Estimates, from a fitted model

# ML-estimated band gap [eV]; ML-estimated hardness H [gigapascals]; ML-estimated Debye characteristic temperature [K]; ML-estimated high-frequency dielectric constant; ML-estimated ΔH_f [eV per atom]
Cu<sub>4</sub>I<sub>3</sub>Sb<sub>2</sub> | 1.51 1.7 169 7.9 -0.21
CeHoS3 (Pnma) | 1.31 3.3 284 7.1 -2.38
Na<sub>2</sub>O<sub>5</sub>Sn<sub>2</sub> (Pna2<sub>1</sub>) | 3.74 5.3 449 3.2 -1.96
SrLaB<sub>0.9</sub>Sn<sub>0.1</sub>S<sub>4</sub> | 3.00 3.0 277 5.5 -1.79
K<sub>2</sub>PdSe<sub>9.96</sub>S<sub>0.04</sub> | 1.53 0.9 164 7.4 -0.42
Zn<sub>0.039</sub>Fe<sub>1.961</sub>O<sub>3</sub> | 2.18 8 576 6.5 -1.71
Li<sub>2</sub>In<sub>2</sub>GeS<sub>5.94</sub>Te<sub>0.06</sub> (Cc) | 3.29 2.6 266 4.9 -0.92
SnH<sub>5</sub>MgI<sub>1.15</sub>Br<sub>1.85</sub>N<sub>2</sub> | 2.88 1.1 174 3.7 -0.69
Ag<sub>3</sub>IO<sub>4</sub>Se | 2.40 1.6 155 4.7 -0.52
RbNa<sub>1.6</sub>K<sub>0.4</sub>PS<sub>4</sub> | 3.58 1.2 228 3.5 -1.15
CdCsS<sub>3</sub>Sm | 3.11 1.9 196 4.8 -1.67
K<sub>3</sub>P<sub>2</sub>Pr | 1.21 1.5 230 6.1 -0.81
Na1.88K0.12PtF6 | 3.15 1.9 262 2.2 -2.28
Cs<sub>0.5</sub>Rb<sub>0.5</sub>BrO<sub>3</sub> | 5.42 1.3 197 2.8 -0.77
Mg<sub>2.96</sub>Y<sub>0.04</sub>Sb<sub>1.5</sub>Bi<sub>0.5</sub> | 0.39 0.62 206 13 -0.46
ZnS<sub>0.33</sub>O<sub>0.67</sub> | 2.86 3.6 383 4.3 -1.53